Surrogate-model predictions

crystal & symmetry & system & theory & fixed-charge binding energy for Ta_Hf(-4) + Ti_Hf(-2) → Ta_Hf–Ti_Hf(-6) [eV] \\
\hline
polar orthorhombic HfO2 & Pca21 & Ta on Hf's site next to Ti on Hf's site & ML-estimated HSE06 & -0.87 \\